Estimated by a model fitted to DFT

Ti (0001) on top of quartz-type SiO₂ (0001) by ML-r²SCAN+rVV10 (remark: this method failed a lab check: a work of adhesion's change between two substrates) -> work of separation 0.44 J/m²
orthorhombic YGe (001)/fcc Cu (100) by ML-r²SCAN+rVV10 -> work of separation 2.25 J/m²
hexagonal Hf (0001)/orthorhombic Cu₃Ge (001) by ML-r²SCAN+rVV10 -> work of separation 3.58 J/m²
trigonal Er₂O₂Se (0001)/orthorhombic Rb₂S₃ (110) by ML-r²SCAN+rVV10 -> work of separation 0.34 J/m²
orthorhombic CsO (010)/trigonal HfSe₂ (0001) by ML-r²SCAN+rVV10 -> work of separation 0.45 J/m²
cubic ThN (111)/orthorhombic Nb₂C (201) by ML-r²SCAN+rVV10 -> work of separation 3.39 J/m²
bct In (101)/hexagonal Tc (0001) by ML-r²SCAN+rVV10 -> work of separation 2.85 J/m²
P63/mmc Dy(10-10) on R-3m KYS2(10-14) by ML-r²SCAN+rVV10 (remark: this method failed a lab check: work of separation) -> work of separation 0.94 J/m²
CoAl(110) on Sr-ended SrSnO3(010) (orthorhombic perovskite structure) by ML-r²SCAN+rVV10 (remark: this method failed a lab check: a work of adhesion's change between two substrates) -> work of separation 0.97 J/m²
Immm Nb3B4(001) on P4/mmm FeNi(001) by ML-r²SCAN+rVV10 -> work of separation 4.25 J/m²
monoclinic TiO (201)/tetragonal Mo₃B₂ (201) by ML-r²SCAN+rVV10 -> work of separation 2.95 J/m²
orthorhombic Ag₂SeO₄ (001)/hexagonal InN (101̄0) by ML-r²SCAN+rVV10 -> work of separation 1.22 J/m²
CuPd (110) on top of NaF (001) by ML-r²SCAN+rVV10 (remark: this method failed a lab check: a work of adhesion's change between two substrates) -> work of separation 0.48 J/m²
face-centered cubic Ag (100)/tetragonal BaCu₂O₂ (101) by ML-r²SCAN+rVV10 (remark: this method failed a lab check: work of separation) -> work of separation 0.73 J/m²
P63/mmc Ti2GaC(0001) on Pnna GeAsSe(001) by ML-r²SCAN+rVV10 (remark: this method failed a lab check: work of separation) -> work of separation 2.67 J/m²
face-centered cubic Pt (111)/cubic GaSb (110) by ML-r²SCAN+rVV10 (remark: this method failed a lab check: work of separation) -> work of separation 2.65 J/m²